Output of a DFT surrogate for known or invented materials:

Crystal & Theory & Remark & Interfacial work of separation [J/m2] \\
\hline
film of P4/mmm CoPt (100) on Pnma nickel monosilicide (011) & ML-r2SCAN+rVV10 & this method failed a lab check & 4.3 \\